# Machine-learning estimates for real and hypothetical materials

When Ba vacancy in BaAg2SnSeTe3 (P1) is calculated with ML-HSE06 (remark: further charges may be stable), the transition level above valence band (0/-1) is 0.04 eV.
When a tin-for-antimony substitution in Ra₂GeSb₄S₁₀ (P4₂/mbc) is calculated with ML-r²SCAN+rVV10 with HSE06 band edges (remark: further charges may be stable), the transition level above valence band (0/-1) is 0.48 eV.
When N on S's site in As2S3 (P-1) is calculated with ML-DD-RSH-CAM (remark: further charges may be stable), the transition level above valence band (0/-1) is 1.11 eV.
When a nitrogen-for-oxygen substitution in melilite-type Ba₂MgGe₂O₇ is calculated with ML-HSE06 (remark: further charges may be stable), the transition level above valence band (0/-1) is 2.44 eV.
We ran ML-HSE06 on a vacancy on the silver sublattice in silver indium disulfide (I-42d) (remark: further charges may be stable) and found that its transition level above valence band (0/-1) is 0.05 eV.
We ran ML-HSE06 on a vacancy on the oxygen sublattice in PdSiO₃ (P2₁/m) (remark: further charges may be stable) and found that its transition level above valence band (0/-1) is 2.50 eV.
We ran ML-r²SCAN with HSE06 band edges on Al on Ge's site in GeC (F-43m) (remark: further charges may be stable) and found that its transition level above valence band (0/-1) is 0.14 eV.
We ran ML-HSE06 on hydrogen at an interstitial site in BaTiTeO₅F₂ (P2₁/c) (remark: further charges may be stable) and found that its transition level above valence band (0/-1) is 3.83 eV.